# A fitted model's guesses for known or invented materials (not first-principles results)

| Compound | Space group | Functional | States at Fermi level [per eV per atom] |
|---|---|---|---|
| Pd5V2Sb | Fmm2 | ML-r2SCAN meta-GGA | 0.569 |
| Mg2Mn3Al5 | Cmc21 | ML-r2SCAN meta-GGA | 0.403 |
| HfTi2Mn3Te3 | P3121 | ML-r²SCAN+rVV10 | 0.497 |
| Ca3Mg9Cu2 | Cm | ML-r2SCAN meta-GGA | 0.531 |
| Zr3RhSb2Ca2Cu | Amm2 | ML-r2SCAN meta-GGA | 0.566 |
| Mg6Fe3Ga | P2_1/m, No. 11 | ML-r2SCAN meta-GGA | 0.431 |
| Ca3Zn4Sn4 | Immm, No. 71 | ML-r2SCAN meta-GGA | 0.218 |
| Na3In5Cu10Au3 | P-6m2, No. 187 | ML-r2SCAN meta-GGA | 0.305 |
| Th9Ga2Si2Te9As16 | R-3m, No. 166 | ML-r2SCAN meta-GGA | 0.204 |
| Zn2Fe5Ag6Mo6Rh5 | Immm, No. 71 | ML-r2SCAN meta-GGA | 0.526 |
| Ba5La2Ca2 | P-3m1, No. 164 | ML-r2SCAN meta-GGA | 0.89 |
| Pd9SnAl2 | P4/mmm | ML-r2SCAN meta-GGA | 0.71 |
| Ti3SiN | Cmcm, No. 63 | ML-r2SCAN meta-GGA | 0.466 |
| Ni5Cu2Zn2 | C2/m, No. 12 | ML-r2SCAN meta-GGA | 0.75 |
| RhYAg2In2 | P-3m1, No. 164 | ML-r2SCAN meta-GGA | 0.498 |
| V3Pt25 | P2/m, No. 10 | ML-r2SCAN meta-GGA | 1.11 |